Machine-learning estimates, not calculations

Ta2AlC(0001) [P63/mmc] on tin dioxide (100) [P42/mnm] / estimated r2SCAN+rVV10 (remark: this method failed a lab check: work of separation) / work of separation: 4.49 J/m²
Pm-3m ScPt(110) on I4/mmm WSi2(001) / estimated r2SCAN+rVV10 / work of separation: 3.52 J/m²
LuPd(111) [Pm-3m] on hafnium oxide (001) [P42/nmc] / estimated r2SCAN+rVV10 (remark: this method failed a lab check: work of separation) / work of separation: 1.68 J/m²
PrPt2(110) [Fd-3m] on Cu2HgGeS4(110) [I-42m] / estimated r2SCAN+rVV10 (remark: this method failed a lab check: work of separation) / work of separation: 2.3 J/m²
niobium tetratelluride (100) [P4/mcc] on germanium(110) [Fd-3m] / estimated r2SCAN+rVV10 (remark: this method failed a lab check: work of separation) / work of separation: 0.79 J/m²
I-42m V3S(100) on Pnma YF3(010) / estimated r2SCAN+rVV10 (remark: this method failed a lab check: work of separation) / work of separation: 0.85 J/m²
R-3c Fe2O3(01-12) on Fd-3m C(110) / estimated r2SCAN+rVV10 / work of separation: 1.91 J/m²
Immm V3B4(110) on F-43m CdTe(100) / estimated r2SCAN+rVV10 (remark: this method failed a lab check: work of separation) / work of separation: 1.31 J/m²